Values estimated by a neural network:

[ML-r2SCAN shifted to the HSE06 gap] MgP2O6 [C2221]: estimated absorption edge offset above Eg = 0.868 eV
[ML-r2SCAN+rVV10 shifted to the HSE06 gap] HgGe2Br4 [R-3m, No. 166]: estimated absorption edge offset above Eg = 0.321 eV
[ML-r2SCAN+rVV10 shifted to the HSE06 gap] NdLiS2 [R-3m, No. 166] (remark: 4f levels left out): estimated absorption edge offset above Eg = 0.894 eV
[ML-r2SCAN+rVV10 shifted to the HSE06 gap] Pt14H13N3O4S2 [P-1, No. 2]: estimated absorption edge offset above Eg = 0.290 eV
[ML-r2SCAN+rVV10 shifted to the HSE06 gap] AgRb2SbI6 [R3, No. 146]: estimated absorption edge offset above Eg = 0.618 eV
[ML-r2SCAN shifted to the HSE06 gap with spin–orbit coupling] Ge3Te4O2 [P-3, No. 147]: estimated absorption edge offset above Eg = 0.440 eV
[ML-r2SCAN+U shifted to the HSE06 gap] Co2NiAsO6 [C2, No. 5]: estimated absorption edge offset above Eg = 0.122 eV
[ML-r2SCAN+rVV10 shifted to the HSE06 gap] TaK6GeTe7 [P3, No. 143]: estimated absorption edge offset above Eg = 0.084 eV
[ML-r2SCAN+U shifted to the HSE06 gap] VBaTe3 [P1, No. 1]: estimated absorption edge offset above Eg = 0.153 eV
[ML-r2SCAN+rVV10 shifted to the HSE06 gap] HgBi3As3S13 [I4]: estimated absorption edge offset above Eg = 0.186 eV
[ML-r2SCAN+rVV10 shifted to the HSE06 gap] Hg2TeBrCl [C2/m]: estimated absorption edge offset above Eg = 0.273 eV
[ML-r2SCAN+rVV10 shifted to the HSE06 gap] CsEr2Ag3Te5 [Cmcm] (remark: 4f levels left out): estimated absorption edge offset above Eg = 0.458 eV
[ML-r2SCAN+rVV10 shifted to the HSE06 gap] HgAgSeBr [Pmma, No. 51]: estimated absorption edge offset above Eg = 0.291 eV
[ML-r2SCAN shifted to the HSE06 gap] Ba2Cu3Re2Pd3F31 [P1]: estimated absorption edge offset above Eg = 0.018 eV
[ML-r2SCAN+rVV10 shifted to the HSE06 gap] AtCl [Cmcm, No. 63]: estimated absorption edge offset above Eg = 0.383 eV
[ML-r2SCAN shifted to the HSE06 gap] Ni11P6O26 [P-1, No. 2]: estimated absorption edge offset above Eg = 0.112 eV